Surrogate-model predictions for possibly hypothetical materials (not first-principles results).

With ML-DFT-HSE06, we obtain for carbon replacing oxygen in O8RhSr4Ta [Cmmm] (remark: further charges may be stable) a (+1/0) defect level above the top of the valence band of 1.04 eV.
With ML-DFT-HSE06, we obtain for a vacant arsenic site in As2InK2Rb [Pbcm] (remark: further charges may be stable) a (+1/0) defect level above the top of the valence band of 1.02 eV.
Calculations on beryllium replacing gallium in ordered In0.25Ga0.75N [P-43m] with ML-r2SCAN with HSE06 band edges (remark: further charges may be stable) yield a (+1/0) defect level above the top of the valence band of 0.03 eV.
Calculations on tungsten replacing niobium in columbite-type MgNb2O6 with ML-r2SCAN with HSE06 band edges (remark: further charges may be stable) yield a (+1/0) defect level above the top of the valence band of 3.92 eV.
Calculations on hydrogen at an interstitial site in ordered CdGeAs1.5P0.5 [C2] with ML-r2SCAN+rVV10 with HSE06 band edges (remark: further charges may be stable) yield a (+1/0) defect level above the top of the valence band of 0.76 eV.
Calculations on hydrogen at an interstitial site in O5Sn2Zn [Cmcm] with ML-r2SCAN with HSE06 band edges (remark: further charges may be stable) yield a (+1/0) defect level above the top of the valence band of 2.73 eV.
Calculations on P on S's site in Al2Ga2SeS4 [Pnma] with ML-DFT-HSE06 (remark: further charges may be stable) yield a (+1/0) defect level above the top of the valence band of 0.57 eV.
Calculations on a nitrogen interstitial in ordered Sc0.125Ga0.875N [Cm] with ML-DFT-HSE06 (remark: further charges may be stable) yield a (+1/0) defect level above the top of the valence band of 1.77 eV.
With ML-DFT-HSE06, we obtain for a cadmium-on-silver antisite in Ag4CdS7Si2 [Cc] (remark: further charges may be stable) a (+1/0) defect level above the top of the valence band of 2.35 eV.
With ML-DFT-HSE06, we obtain for gold replacing indium in AgInS2 [Pna2_1] (remark: further charges may be stable) a (+1/0) defect level above the top of the valence band of 0.04 eV.
Calculations on a vacant nitrogen site in CN4Ti2 [P-3m1] with ML-r2SCAN with HSE06 band edges (remark: further charges may be stable) yield a (+1/0) defect level above the top of the valence band of 2.37 eV.
With ML-DFT-HSE06, we obtain for an arsenic-on-aluminum antisite in ordered Ga0.5Al0.5As [I-42d] (remark: further charges may be stable) a (+1/0) defect level above the top of the valence band of 1.01 eV.
Calculations on Sn vacancy in Zn2SnGeP4 [I-4] with ML-r2SCAN with HSE06 band edges (remark: further charges may be stable) yield a (+1/0) defect level above the top of the valence band of 0.43 eV.
With ML-r2SCAN with HSE06 band edges, we obtain for a potassium-on-tellurium antisite in K2Te [P4_2/mnm] (remark: further charges may be stable) a (+1/0) defect level above the top of the valence band of 2.16 eV.
Calculations on manganese replacing sulfur in HfS3Sr [Pnma] with ML-r2SCAN with HSE06 band edges (remark: further charges may be stable) yield a (+1/0) defect level above the top of the valence band of 1.86 eV.
Calculations on a calcium interstitial in calcium-ferrite-type CaCo2O4 with ML-r2SCAN with HSE06 band edges (remark: further charges may be stable) yield a (+1/0) defect level above the top of the valence band of 3.34 eV.